1. a-Si10P3Sb65S22: ML-DFT (r2SCAN) (remark: a learned potential made the glass) static relative permittivity 30.7